According to ML-r2SCAN+rVV10 with HSE06 band edges, hexagonal TaB2(10-12)/tetragonal AlInAs2(100) [zincblende (110)] (remark: this method failed a lab check) has an electron barrier of 0.6 eV.

At the ML-r2SCAN+rVV10 with HSE06 band edges level, Pm-3m Fe4N(110) on Pmn21 Cu2HgSiS4(010) (remark: this method failed a lab check) shows an electron barrier of 0.7 eV.

According to ML-r2SCAN+rVV10 with HSE06 band edges, cubic LaZn(111)/rhombohedral KSmS2(10-14) (remark: this method failed a lab check; 4f levels left out) has an electron barrier of 0.3 eV.

According to ML-r2SCAN+rVV10 with HSE06 band edges, hexagonal YCu5(10-10)/tetragonal Bi2O2Se(101), fit 2 (remark: this method failed a lab check) has an electron barrier of -0.7 eV.

At the ML-r2SCAN+rVV10 with HSE06 band edges level, Fm-3m Ag(111) on R-3m RbTmO2(0001) (remark: this method failed a lab check; 4f levels left out) shows an electron barrier of 4.5 eV.

According to ML-r2SCAN+rVV10 with HSE06 band edges, hexagonal TaB2(0001)/tetragonal ZrO2(001) (remark: this method failed a lab check) has an electron barrier of 1.0 eV.

According to ML-r2SCAN+rVV10 with HSE06 band edges, cubic NiMnSb(111)/tetragonal Y2Ge2O7(001) (remark: this method failed a lab check) has an electron barrier of 1.2 eV.

At the ML-r2SCAN+rVV10 with HSE06 band edges level, tetragonal TiSb2(112)/trigonal HfS2(0001) (remark: this method failed a lab check) shows an electron barrier of 0.3 eV.

At the ML-r2SCAN+rVV10 with HSE06 band edges level, bcc Mo(100)/cubic MgSe2(100) (remark: this method failed a lab check) shows an electron barrier of 1.4 eV.

At the ML-r2SCAN+rVV10 with HSE06 band edges level, Pnma Co2Si(001) on P63mc AlN(11-20), fit 3 (remark: this method failed a lab check) shows an electron barrier of 2.9 eV.

At the ML-r2SCAN+rVV10 with HSE06 band edges level, orthorhombic BaPd(010)/orthorhombic SrSnO3(001) (remark: this method failed a lab check) shows an electron barrier of 0.0 eV.

According to ML-r2SCAN+rVV10 with HSE06 band edges, cubic V3Sn(111)/cubic GeTe(100) (remark: this method failed a lab check) has an electron barrier of 0.4 eV.

According to ML-r2SCAN+rVV10 with HSE06 band edges, Pm-3m NiAl(110) on I-43d Bi4Ge3O12(110) (remark: this method failed a lab check) has an electron barrier of 1.8 eV.

According to ML-r2SCAN+rVV10 with HSE06 band edges, orthorhombic PtSi(100)/InSe(0001) (P-6m2) (remark: this method failed a lab check) has an electron barrier of 0.0 eV.

According to ML-r2SCAN+rVV10 with HSE06 band edges, rock-salt ThP(100)/rhombohedral Ba3As2O8(0001) (remark: this method failed a lab check) has an electron barrier of 0.7 eV.

At the ML-r2SCAN+rVV10 with HSE06 band edges level, Fm-3m Ir(111) on R-3m Bi2Te3(0001) (remark: this method failed a lab check) shows an electron barrier of -0.6 eV.

According to ML-r2SCAN+rVV10 with HSE06 band edges, Pm-3m HoRh(110) on Cmc21 Y3GaO6(110), fit 2 (remark: this method failed a lab check; 4f levels left out) has an electron barrier of 1.3 eV.

According to ML-r2SCAN+rVV10 with HSE06 band edges, tetragonal W5Si3(110)/trigonal Si3N4(10-10) (remark: this method failed a lab check) has an electron barrier of 4.0 eV.

According to ML-r2SCAN+rVV10 with HSE06 band edges, hexagonal Re(0001)/tetragonal SnO2(100) (remark: this method failed a lab check) has an electron barrier of -0.3 eV.

According to ML-r2SCAN+rVV10 with HSE06 band edges, R-3m Sb(0001) on I4/mmm Bi2O2Te(101) (remark: this method failed a lab check) has an electron barrier of -0.2 eV.

At the ML-r2SCAN+rVV10 with HSE06 band edges level, D022 NbGa3(001)/α-BaCu2S2(100) (remark: this method failed a lab check) shows an electron barrier of 1.1 eV.

According to ML-r2SCAN+rVV10 with HSE06 band edges, Pm-3m SmRh(110) on P63mc MgTe(11-20) (remark: this method failed a lab check; 4f levels left out) has an electron barrier of 1.0 eV.

According to ML-r2SCAN+rVV10 with HSE06 band edges, cubic FeCo(110)/hexagonal AlN(11-20) (remark: this method failed a lab check) has an electron barrier of 2.8 eV.

At the ML-r2SCAN+rVV10 with HSE06 band edges level, cubic MgPd(100)/cubic NaF(100) (remark: this method failed a lab check) shows an electron barrier of 2.9 eV.